Neural-network predictions for real and hypothetical materials

| Formula | Theory | Remark | ΔEf [eV/atom] |
|---|---|---|---|
| amorphous In33Bi27Sn23Ga17 oxide | ML-r2SCAN+rVV10 | a learned potential made the glass | -1.73 |
| amorphous Sn71Ga14In11Zn4 oxide | ML-r2SCAN+rVV10 | a learned potential made the glass | -1.77 |
| B27Co62Nb6W5 metallic glass | ML-DFT (r2SCAN) | a learned potential made the glass | -0.01 |
| amorphous Ti63Ba24Te13 oxide | ML-r2SCAN+rVV10 | a learned potential made the glass | -3.06 |